hexagonal FeZr2As2 [P6_3mc, no. 186] was studied in ML-r2SCAN, where its width of hyperbolic range equals 0.000 eV.
Within ML-r2SCAN, tetragonal Fe6NiSb4Pd19 [P4mm, no. 99] is found to have a width of hyperbolic range of 0.000 eV.
Sr6Ca3BeCoPd6 [P4/mbm] was studied in ML-r2SCAN, where its width of hyperbolic range equals 0.000 eV.
Within ML-r2SCAN, tetragonal Al18W2Mg3 [P4/mmm, no. 123] is found to have a width of hyperbolic range of 0.000 eV.
monoclinic Zn2Au8Sc [C2/m, no. 12] was studied in ML-r2SCAN, where its width of hyperbolic range equals 0.000 eV.
rhombohedral Ge4Te3S [R-3m, no. 166] was studied in ML-r2SCAN+rVV10, where its width of hyperbolic range equals 0.000 eV.
orthorhombic AuPdMg3 [Cmcm, no. 63] was studied in ML-r2SCAN, where its width of hyperbolic range equals 0.000 eV.
orthorhombic Al3Y2Si [Pmm2, no. 25] was studied in ML-r2SCAN, where its width of hyperbolic range equals 0.000 eV.
Within ML-r2SCAN, orthorhombic Mg5Si [Pbcn, no. 60] is found to have a width of hyperbolic range of 0.000 eV.
Within ML-r2SCAN, Mn4Ru [Pmmm] is found to have a width of hyperbolic range of 0.000 eV.
Within ML-r2SCAN, tetragonal Ga5PtZr [P4/mmm, no. 123] is found to have a width of hyperbolic range of 0.000 eV.
Within ML-r2SCAN, orthorhombic Ir2NiCo2Ca13Sr2 [Cmc2_1, no. 36] is found to have a width of hyperbolic range of 0.000 eV.
Within ML-r2SCAN, IrCo4 [I4/m] is found to have a width of hyperbolic range of 0.000 eV.
Within ML-r2SCAN, YPd2Ag2 [I4/mmm] is found to have a width of hyperbolic range of 0.000 eV.
orthorhombic GaPt2Mg2 [Immm, no. 71] was studied in ML-r2SCAN, where its width of hyperbolic range equals 0.000 eV.
tetragonal Sn4Ag15Zr [P4/mmm, no. 123] was studied in ML-r2SCAN, where its width of hyperbolic range equals 0.000 eV.
Within ML-r2SCAN, hexagonal Ni12Ga4Zr3Y3Ge2 [P-6m2, no. 187] is found to have a width of hyperbolic range of 0.000 eV.
orthorhombic Co5PtRh6 [Immm, no. 71] was studied in ML-r2SCAN, where its width of hyperbolic range equals 0.000 eV.
Within ML-r2SCAN, NbHfGa6 [P4/mmm] is found to have a width of hyperbolic range of 0.000 eV.
Within ML-r2SCAN, Sr3CuSi3 [C2/m] is found to have a width of hyperbolic range of 0.141 eV.
tetragonal Cu3IrCa2Si4 [P-4m2, no. 115] was studied in ML-r2SCAN, where its width of hyperbolic range equals 0.000 eV.
hexagonal WRh6Co3Nb2 [P-6, no. 174] was studied in ML-r2SCAN, where its width of hyperbolic range equals 0.000 eV.
TiRh5Ge [P4/mmm] was studied in ML-r2SCAN, where its width of hyperbolic range equals 0.000 eV.
tetragonal Au5Cu4Ge [P4/mmm, no. 123] was studied in ML-r2SCAN, where its width of hyperbolic range equals 0.000 eV.